Surrogate-model predictions

[ML-r2SCAN meta-GGA] monoclinic hafnium oxide [P2_1/c, no. 14], Cr_i diffusion, net charge 0: migration barrier = 2.65 eV
[surrogate HSE06 hybrid DFT] tetragonal zirconia [P4_2/nmc, no. 137], Cr_i diffusion, doubly positive: migration barrier = 2.31 eV
[estimated HSE06 hybrid DFT] diamond-cubic germanium [Fd-3m, no. 227], P_i diffusion, singly positive: migration barrier = 0.54 eV
[surrogate r2SCAN meta-GGA] 3C-silicon carbide [F-43m, no. 216], P_i diffusion, singly positive: migration barrier = 1.89 eV
[estimated r2SCAN meta-GGA] wurtzite aluminum nitride [P6_3mc, no. 186], C_i diffusion, net charge +4: migration barrier = 1.92 eV
[ML-predicted HSE06 hybrid DFT] ordered zinc-blende Si0.5Ge0.5 [F-43m, no. 216], Mn_i diffusion, doubly positive: migration barrier = 0.76 eV
[ML-predicted r2SCAN meta-GGA] TiO2 [I41/amd], Fe migration by the interstitial mechanism, anatase, charge 0: migration barrier = 0.8 eV
[surrogate r2SCAN meta-GGA] rhombohedral yttrium oxyfluoride [R-3m, no. 166], Na_i diffusion, singly positive: migration barrier = 1.75 eV
[ML-predicted r2SCAN meta-GGA] α-quartz germanium dioxide [P3_121, no. 152], Co_i diffusion, triply positive: migration barrier = 0.45 eV